Estimates for ideal, clean interfaces

Ca2Si(001) on a BaCl2(001) substrate / surrogate r2SCAN+rVV10 / work of separation per unit area 0.99 J/m2
PtSn(10-11) on a body-centered cubic W(100) substrate / surrogate r2SCAN+rVV10 / work of separation per unit area 4.35 J/m2